A fitted model's guesses for materials that may not exist.

Q: What does ML-r2SCAN give for Y2PtCuGa4 (Amm2, No. 38)?
A: The universal anisotropy index is 0.4.